In place of calculations or measurements, all entries below give a machine-learned model's estimate of what the named method would yield. Some random noise has been added.

The ML-r2SCAN data give the dopant segregation energy (positive if the dopant prefers the semiconductor interior to every interface site) for HfSi (FeB type) on SiGe(110) with an interstitial vanadium atom at the interface (remark: an idealized interface) as -2.6 eV.
For Ge substituting for Si in the first coordination shell of In occupying one Si site in Si (Fd-3m) (remark: all defects neutral), the defect-defect binding energy at the ML-HSE06 level of theory is about -0.21 eV.
In ML-HSE06, the sequential binding energy (energy with which the preformed neutral cluster holds one further neutral interstitial) associated with one Zr atom in an interstitial position bound to the vacancy-centred Sb4V cluster in germanium is 1.1 eV.
Note that the ML-r2SCAN interface segregation energy (lowest-energy interface site minus semiconductor bulk site) for the Co interstitial at the interface that SiGe(001) forms with Os (hcp) (remark: an idealized interface) is -2.3 eV.
The value we adopt for the ML-r2SCAN segregation energy (minimum dopant energy over interface sites minus its energy within the semiconductor) of Sb at a site normally held by Ge placed at the Gd3Si5-on-Ge(001) interface (remark: an idealized interface) is -1.8 eV.
At the ML-HSE06 level, the defect-defect binding energy for SiGe, ordered as zinc blende (the real alloy is random) with substitutional Li on the Ge site sitting right next to the N_Si substitutional defect (remark: all defects neutral) is about 2.86 eV.
Q: What is the ML-HSE06 pair binding energy for the 1NN complex of the Ru_i defect with Ti occupying one Si site in silicon (remark: all defects neutral)? A: 1.5 eV.
The best-site segregation energy (interface minus semiconductor interior) obtained with ML-r2SCAN for Zr at an interstitial site at the interface of Si(110) with an overlayer of YAu (remark: an idealized interface) is -2.0 eV.
Here the film-substrate work of separation (including relaxation, with the impurity remaining on the surface where it is more stable) for Ag(001) on fluorite-type CoSi2(111) with a sheet density of 6.1e14 C atoms per cm² trapped beneath the film (remark: this method has passed no lab check, and failed one on pairs that react) is given by ML-r2SCAN+rVV10 as 1.7 J/m2.
The entry for Hf occupying one Si site directly beside Br at a site normally held by Si in silicon records the ML-HSE06 defect-pair binding energy (all species neutral, positive for attraction) as about 2.1 eV.
In ML-r2SCAN, the segregation energy (negative when the best interface site is more stable than a site inside the semiconductor) associated with substitutional Se at the plane of contact between Sc and Ge(111) (remark: an idealized interface) is -3.8 eV.
Our ML-HSE06 estimate of the pairing energy (isolated neutral defects minus neutral pair, positive if bound) for a complex of Re on the Ge sublattice and In at a site normally held by Ge at nearest-neighbour separation in SiGe, ordered as zinc blende (the real alloy is random) is 0.26 eV.
For CdTe with one Ti atom in place of a host Cd atom sitting right next to an extra Li atom between lattice sites, the binding energy (separated minus paired, all defects neutral) expected from ML-HSE06 is 0.2 eV.
For a system consisting of monolayer WS2 with the F-on-S substitution sitting right next to substitutional F on the S site, the ML-HSE06 neutral-pair binding energy (positive when the pair is more stable than its separate neutral parts) is 1.1 eV.
For a single Hf interstitial immediately neighbouring Re substituting for Ge in germanium, we find the ML-HSE06 pairing energy (isolated neutral defects minus neutral pair, positive if bound) to be 2.4 eV.
